Surrogate-model predictions

TbAs(100) with a SrNbO3(010) overlayer; ML-r2SCAN+rVV10; interfacial work of separation 2.27 J m-2
Zr(0001) on C-ended Ti3AlC(001) (antiperovskite structure); ML-r2SCAN+rVV10 (remark: this method has passed no lab check, and failed one on pairs that react); interfacial work of separation 3.75 J m-2
CrB4(101) with a TaIr3(100) overlayer; ML-r2SCAN+rVV10; interfacial work of separation 5.46 J m-2
CdSnAs2(100) with a hexagonal NbN(10-10) overlayer; ML-r2SCAN+rVV10 (remark: this method failed a lab check: work of separation); interfacial work of separation 1.11 J m-2
CuZn(110)/TiO2(100) (rutile structure) interface; ML-r2SCAN+rVV10 (remark: this method failed a lab check: a work of adhesion's change between two substrates); interfacial work of separation 0.57 J m-2
AgScSe2(10-10) with a Hf2S(10-10) overlayer; ML-r2SCAN+rVV10 (remark: this method failed a lab check: work of separation); interfacial work of separation 1.76 J m-2
P42/mcm AgTaF6(001) on P43212 ZnP2(001); ML-r2SCAN+rVV10; interfacial work of separation 0.8 J m-2
Os(10-10) with a Zn(0001) overlayer; ML-r2SCAN+rVV10; interfacial work of separation 3.77 J m-2
Fm-3m Pd(111) on P-3m1 HfSe2(0001); ML-r2SCAN+rVV10 (remark: this method failed a lab check: work of separation); interfacial work of separation 1.17 J m-2
ScAl3C3(0001) with a Ca3GeO(110) overlayer; ML-r2SCAN+rVV10; interfacial work of separation 2.01 J m-2
Nb3Si2(100) with a Mo3Si(100) overlayer; ML-r2SCAN+rVV10; interfacial work of separation 4.66 J m-2
CoSi2(111) with a MoP(10-11) overlayer; ML-r2SCAN+rVV10; interfacial work of separation 3.13 J m-2
C2/m Ni3Sn4(100) on Pmc21 AlInN2(110) [wurtzite (10-10)]; ML-r2SCAN+rVV10 (remark: this method failed a lab check: work of separation); interfacial work of separation 2.03 J m-2
ZrTe2(0001) with a BaNbO3(100) overlayer; ML-r2SCAN+rVV10; interfacial work of separation 1.14 J m-2
I4/mmm KrF2(112) on I4/mmm Ba3In2O6(001); ML-r2SCAN+rVV10; interfacial work of separation 0.54 J m-2
Sr4P2O(110) with a Pd7Se4(010) overlayer; ML-r2SCAN+rVV10 (remark: this method failed a lab check: work of separation); interfacial work of separation 1.63 J m-2
fcc Co(111) with a RuO2(110) overlayer; ML-r2SCAN+rVV10; interfacial work of separation 2.52 J m-2
Li2Te(111) with a Ni3P(110) overlayer; ML-r2SCAN+rVV10 (remark: this method failed a lab check: work of separation); interfacial work of separation 0.98 J m-2
ferroelectric orthorhombic ZrO2(100) with a Sr3GeO(010) overlayer; ML-r2SCAN+rVV10; interfacial work of separation 1.47 J m-2
YbPd(110) with a Nb2AlC(10-10) overlayer; ML-r2SCAN+rVV10; interfacial work of separation 1.91 J m-2
CoAl(110)/Si-ended RuSi(111) (caesium chloride structure) interface; ML-r2SCAN+rVV10 (remark: this method has passed no lab check, and failed one on pairs that react); interfacial work of separation 3.5 J m-2
hexagonal Co(0001) with an YGa2(0001) overlayer; ML-r2SCAN+rVV10; interfacial work of separation 3.18 J m-2
Ac(111) with a TiSi2(001) (Cmcm) overlayer; ML-r2SCAN+rVV10; interfacial work of separation 2.29 J m-2
monoclinic BiVO4(11-1) with an Ir2P(110) overlayer; ML-r2SCAN+rVV10 (remark: this method failed a lab check: work of separation); interfacial work of separation 0.86 J m-2
NiGe(001) with a Mo3Ge(100) overlayer; ML-r2SCAN+rVV10; interfacial work of separation 3.42 J m-2
P213 RhSi(110) on Fm-3m K2S(111); ML-r2SCAN+rVV10 (remark: this method failed a lab check: work of separation); interfacial work of separation 0.58 J m-2
NdSe2(100) with a LaSeF(10-14) overlayer; ML-r2SCAN+rVV10; interfacial work of separation 0.86 J m-2
BaSnO3(100) with a PtCoO2(11-20) overlayer; ML-r2SCAN+rVV10 (remark: this method failed a lab check: work of separation); interfacial work of separation 2.03 J m-2
hexagonal BN(0001) with an Er(0001) overlayer; ML-r2SCAN+rVV10 (remark: this method failed a lab check: work of separation); interfacial work of separation 0.74 J m-2
cubic TaN(100) with an ErMg(111) overlayer; ML-r2SCAN+rVV10; interfacial work of separation 2.56 J m-2
tetragonal ZrO2(100) with a LiGa(100) overlayer; ML-r2SCAN+rVV10 (remark: this method failed a lab check: work of separation); interfacial work of separation 1.21 J m-2
Pd7Se4(010) with an AlB2-type YSi2(10-10) overlayer; ML-r2SCAN+rVV10; interfacial work of separation 2.76 J m-2